Machine-learning estimates, not calculations

wurtzite GaN, Mg_Ga-Ti_Ga complex | ML-predicted HSE06 | E_B (neutral): 3.33 eV
bulk hexagonal BN, C-on-N substitution directly beside Cl on the N sublattice | ML-estimated HSE06 (remark: shallow levels aren't counted) | 0/-1 level relative to the VBM: 4.76 eV
2H-WS2 [P63/mmc], F on the S sublattice paired with Ga substituting for W at nearest-neighbour distance | surrogate HSE06 (remark: shallow levels aren't counted) | depth of the 0/-1 level below the CBM: 1.5 eV
SiGe [F-43m], 0 state of interstitial Bi atoms, ordered zinc-blende | estimated r2SCAN | long-range migration barrier: 1.47 eV
3C-SiC, W occupying one C site paired with substitutional Zn on the Si site at nearest-neighbour distance | surrogate HSE06 | fixed-charge binding energy for W_C(+2) + Zn_Si(-2) → W_C–Zn_Si(0): 3 eV
alpha-SnO [P4/nmm], Re on Sn's site next to interstitial C | estimated HSE06 (remark: shallow levels aren't counted) | +3/+1 level relative to the VBM: 0.16 eV
β-Si3N4, complex of Be on the Si sublattice and one Si atom in place of a host N atom at nearest-neighbour separation | ML-estimated HSE06 | binding energy (attraction positive) for Be_Si(-1) + Si_N(+1) → Be_Si–Si_N(0): 3.03 eV
m-ZrO2, Ta on Zr's site next to Ta on Zr's site | estimated HSE06 | neutral complex dissociation energy: 0.16 eV
Hf0.5Zr0.5O2 in hafnia's polar orthorhombic form, with Hf and Zr in alternate (001) planes, complex of a sodium interstitial and an oxygen interstitial | ML-HSE06 | binding energy (positive if they attract) (Na_i(-1) + O_i(-2) → Na_i–O_i(-3)): 0.44 eV
baddeleyite-type HfO2, 1NN complex of an interstitial Cu atom with an extra Ni atom between lattice sites | ML-HSE06 | fixed-charge binding energy (q = +2): 0.06 eV
In0.5Ga0.5As, with In and Ga in alternate (001) planes (the real alloy is mostly random), Mo_In substitutional defect adjacent to the In-on-Ga substitution | ML-predicted HSE06 | binding energy (Fermi level at mid-gap): 0.08 eV
hexagonal GeO2, Li on Ge's site next to Ti on Ge's site | estimated HSE06 | binding energy (positive if they attract) (Fermi level at the host's own trapped hole's level): 1.07 eV
α-quartz SiO2, nearest-neighbor pair of rhenium at a silicon site and boron at a silicon site | ML-estimated HSE06 | stabilization energy of the pair in B_Si(-1) + Re_Si(+1) → B_Si–Re_Si(0): 1.44 eV
rhombohedral LaAlO3, nearest-neighbor pair of magnesium replacing a lanthanum atom and a Ge_La substitution | ML-estimated HSE06 (remark: shallow levels aren't counted) | E(+1/0) − E_VBM: 0.41 eV
silicon, complex of Ag in place of one Si atom and a F atom at an interstitial site | estimated HSE06 | complex binding energy, Ag_Si(0) + F_i(-1) → Ag_Si–F_i(-1): 1.09 eV
molybdenite (MoS2) [P63/mmc], nearest-neighbour pair of the Li interstitial and As substituting for Mo | ML-estimated HSE06 | binding energy for E_F pinned at the valence band's top: 0.31 eV
beta-Ga2O3 [C2/m], complex of a Cl atom occupying an O site and Sb on the Ga site | ML-HSE06 (remark: shallow levels aren't counted) | energy of the +3/+1 transition above the valence band top: 2.82 eV
tetragonal SrTiO3, nearest-neighbor pair of a Na_i interstitial and Y on the Sr site | surrogate HSE06 | energy released by the reaction Y_Sr(+1) + Na_i(+1) → Y_Sr–Na_i(+2): -0.1 eV
wurtzite AlN [P63mc], Mn on Al's site next to a vacancy of N | surrogate HSE06 (remark: shallow levels aren't counted) | transition level below conduction band (0/-1): 1.26 eV
wurtzite ZnO, C at an O site paired with Mg on the Zn site | ML-HSE06 | binding energy (positive if they attract) (between neutral defects): -0.35 eV
GaSb [F-43m], Mn_int in the 0 charge state, zinc-blende | surrogate r2SCAN | migration barrier: 0.48 eV
bixbyite Y2O3, As on the O sublattice and the Be_i defect side by side | estimated HSE06 (remark: shallow levels aren't counted) | transition level for +2/+1 relative to the VBM: 1.9 eV
rutile TiO2, Cu_i-Na_i pair | ML-estimated HSE06 (remark: shallow levels aren't counted) | thermodynamic +3/+2 level above the valence band: 1.63 eV
C [Fd-3m], Zn on C moving with a neighbouring V_C [+2], diamond-cubic | estimated r2SCAN | rate-limiting migration barrier: 7.23 eV